## Zn(0001) on Al2SiO5(001) (andalusite structure)
ML-r2SCAN+rVV10 with HSE06 band edges results
barrier height ΦBn: 3.22 eV

## Zr₅Te₄(110)/NbFeSb(110) Schottky contact
ML-r2SCAN+rVV10 with HSE06 band edges results
remark: this method failed a lab check
barrier height ΦBn: 0.56 eV

## Os₃Mg–amorphous Al₂O₃ interface, with 2 interfacial O atoms per nm²
ML-r²SCAN results
remark: a learned potential made the glass; this method failed a lab check
effective work function: 3.81 eV

## LaYSc₄N₆ [P4mm]
ML-r²SCAN results
electrical resistivity at 300 K: 52 micro-ohm cm

## Hf(0001) on KTaO3(110) (cubic perovskite structure)
ML-r2SCAN+rVV10 results
remark: this method failed a lab check
W_sep: 2.20 J/m²

## monolayer MoSe2 on VS2
ML-r2SCAN+rVV10 results
work of adhesion W_adh for rigid separation: 0.35 J/m²

## NaScO2 [R-3m], (10-14) surface
ML-r2SCAN+rVV10 results
ionization potential: 5.01 eV

## Zr₂Nb₅In [P4/mmm], neutral Zr vacancy defect (Vac_Zr), Zr-rich chemical potentials
ML-r²SCAN results
defect formation enthalpy ΔHf: 2.57 eV

## diindium sulfide [P-3m1]
ML-GGA-PBEsol results
estimated bandgap energy: 0.00 eV

## AgHTeO4 [Pc], (010) surface
ML-r2SCAN+rVV10 results
ionization potential: 6.15 eV

## UC₅O₆N₂H₂ [C2/c]
ML-HSE06 results
optical dielectric constant: 3.02

## Sc₃Ta₃Ru₁₀Be₄ [Amm2]
ML-r²SCAN results
estimated bandgap energy: 0.00 eV

## SbBO3 [P21/c], interstitial B
ML-HSE06 results
remark: further charges may be stable
(0/+) thermodynamic transition level above the valence band edge: 2.86 eV

## (301) TiTe₂S surface [P4/mbm]
ML-r2SCAN+D4 results
workfunction: 4.80 eV

## NaAuF6 [R-3]
ML-r²SCAN results
effective mass of electrons: 10.7 mₑ

## gallium-silicon-antimony glass (93 at.% Ga, 3 at.% Si and 4 at.% Sb)
ML-r2SCAN+D3 results
remark: a learned potential made the glass
form. energy: -0.56 eV/atom